Machine-learning estimates, not calculations

## diindium trioxide (In2O3) (Ia-3, No. 206), O-vacancy-assisted migration of O-site N, bixbyite, 3+ charge state
ML-predicted HSE06 results
migration barrier: 1.5 eV

## monoclinic gallium sesquioxide, Si–Si complex (Si_{O}–Si_{Ga})
surrogate HSE06 results
remark: shallow levels aren't counted
(0/+1) defect level above the top of the valence band: 3.12 eV

## argutite (germanium(IV) oxide), Be–vacancy complex (Be_{i}–V_{Ge})
surrogate HSE06 results
Eb (isolated defects minus complex) for V_{Ge}⁰ + Be_{i}⁺² -> (V_{Ge}-Be_{i})⁺²: 1.99 eV

## yttrium sesquioxide (Y2O3) (Ia-3, No. 206), O-vacancy-assisted migration of O-site As, bixbyite, 1- charge state
ML-predicted HSE06 results
migration barrier: 2.93 eV

## indium gallium zinc oxide (InGaZnO4) (P2/m, No. 10), Zn–La complex (Zn_{Ga}–La_{Ga}), long-range-ordered alloy
ML-HSE06 results
Eb (isolated defects minus complex) for EF at the CBM: 0.09 eV

## hafnium(IV) oxide (HfO2) (Pca2_1, No. 29), interstitial Ni diffusion, polar orthorhombic, 3+ charge state
estimated HSE06 results
migration barrier: 2.91 eV

## disilicon dinitride oxide (Si2N2O) (Cmc2_1, No. 36), C–As complex (C_{O}–As_{Si})
surrogate HSE06 results
Eb (isolated defects minus complex) for As_{Si}⁺¹ + C_{O}⁻¹ -> (As_{Si}-C_{O})⁰: 2.23 eV

## aluminium arsenide (AlAs), As-vacancy-assisted migration of As-site O, 2- charge state
ML-predicted r2SCAN results
migration barrier: 2.73 eV

## rhombohedral lanthanum aluminium oxide (R-3c, No. 167), Se–C complex (Se_{O}–C_{La})
surrogate HSE06 results
remark: shallow levels aren't counted
(-1/+1) defect level above the top of the valence band: 3.49 eV

## HfSiO4 (I41/amd), Fe migration by the interstitial mechanism, zircon-type, charge +2
ML-HSE06 results
migration barrier: 0.67 eV

## gallium(III) antimonide (GaSb), interstitial Hf diffusion, 2+ charge state
ML-estimated r2SCAN results
migration barrier: 1.41 eV

## ceria (CeO2) (Fm-3m), Se on O's site next to interstitial Na
surrogate HSE06 results
Eb (isolated defects minus complex) for Se_{O}⁺⁴ + Na_{i}⁺¹ -> (Se_{O}-Na_{i})⁺⁵: -0.22 eV

## gallium monophosphide (GaP), Ti–Be complex (Ti_{Ga}–Be_{Ga})
ML-estimated HSE06 results
remark: shallow levels aren't counted
acceptor ionization energy (-1/0): 1.31 eV

## cubic scandium sesquioxide, Na–vacancy complex (Na_{i}–V_{O})
ML-predicted HSE06 results
Eb (isolated defects minus complex) for neutral defects: 1.2 eV

## ordered Hf0.5Zr0.5O2 (Pc, No. 7), Na–Be complex (Na_{i}–Be_{Zr}), long-range-ordered alloy
ML-estimated HSE06 results
Eb (isolated defects minus complex) for Fermi level at the host's own trapped hole's level: 0.84 eV

## wurtzite beryllium monoxide, pair made of vanadium in an interstitial position and Ta on the Be site
ML-estimated HSE06 results
Eb (isolated defects minus complex) for Ta_{Be}⁺³ + vanadium_{i}⁺³ -> (Ta_{Be}-vanadium_{i})⁺⁶: -3.84 eV

## carborundum (SiC) (P6_3mc, No. 186), Si-vacancy-assisted migration of Si-site Cr, 4H, 2- charge state
surrogate r2SCAN results
migration barrier: 3.87 eV

## carbon (C) (Fd-3m, No. 227), C-vacancy-assisted migration of C-site F, diamond-cubic, 1- charge state
ML-estimated HSE06 results
migration barrier: 5.87 eV

## rutile tin(IV) oxide (P4_2/mnm, No. 136), Si–Be complex (Si_{Sn}–Be_{Sn})
surrogate HSE06 results
remark: shallow levels aren't counted
(-2/-1) defect level above the top of the valence band: 1.76 eV

## alpha-quartz SiO2 (P3221), Si on O's site next to interstitial O
surrogate HSE06 results
Eb (isolated defects minus complex) for Si_{O}⁺³ + O_{i}⁺¹ -> (Si_{O}-O_{i})⁺⁴: 5.06 eV

## wurtzite GaN (P63mc), La on Ga's site next to Mg on Ga's site
estimated HSE06 results
Eb (isolated defects minus complex) for neutral defects: 0.71 eV

## antiferrodistortive strontium titanium trioxide, Fe–As complex (Fe_{Ti}–As_{Sr})
ML-estimated HSE06 results
Eb (isolated defects minus complex) for As_{Sr}⁰ + Fe_{Ti}⁻¹ -> (As_{Sr}-Fe_{Ti})⁻¹: 0.12 eV

## boron nitride (BN) (F-43m, No. 216), Co–B complex (Co_{i}–B_{i})
surrogate HSE06 results
Eb (isolated defects minus complex) for neutral defects: 2.93 eV

## sapphire (aluminum(III) oxide), H–Sn complex (H_{i}–Sn_{Al})
ML-predicted HSE06 results
Eb (isolated defects minus complex) for EF at the CBM: 0.3 eV

## CaF2 (Fm-3m), vacancy of Ca next to interstitial Cl
surrogate HSE06 results
Eb (isolated defects minus complex) for EF at midgap: 0.61 eV

## zirconium(IV) oxide (ZrO2) (P4_2/nmc, No. 137), Zr-vacancy-assisted migration of Zr-site Hf, tetragonal, 4- charge state
ML-predicted HSE06 results
migration barrier: 3.33 eV

## elemental silicon (Si), Li–C complex (Li_{i}–C_{i})
surrogate HSE06 results
Eb (isolated defects minus complex) for C_{i}⁻¹ + Li_{i}⁺¹ -> (C_{i}-Li_{i})⁰: 1.21 eV

## cadmium(II) telluride (CdTe), interstitial Ti diffusion, neutral charge state
surrogate r2SCAN results
migration barrier: 0.9 eV

## magnesium monoxide (MgO), Ti–Hf complex (Ti_{Mg}–Hf_{Mg})
ML-HSE06 results
Eb (isolated defects minus complex) for Hf_{Mg}⁰ + Ti_{Mg}⁰ -> (Hf_{Mg}-Ti_{Mg})⁰: 0.52 eV

## hexagonal lanthanum sesquioxide, Te–Sn complex (Te_{O}–Sn_{La})
ML-estimated HSE06 results
remark: shallow levels aren't counted
(-1/+1) defect level above the top of the valence band: 3.75 eV

## beta-Si3N4 (P63/m), Li on Si's site next to Ta on Si's site
surrogate HSE06 results
Eb (isolated defects minus complex) for Li_{Si}⁰ + Ta_{Si}⁺¹ -> (Li_{Si}-Ta_{Si})⁺¹: 0.8 eV

## zinc-blende Si0.5Ge0.5 (F-43m, No. 216), vacancy–Ca complex (V_{Si}–Ca_{Si}), long-range-ordered alloy
ML-HSE06 results
Eb (isolated defects minus complex) for Ca_{Si}⁻¹ + V_{Si}⁻¹ -> (Ca_{Si}-V_{Si})⁻²: 0.89 eV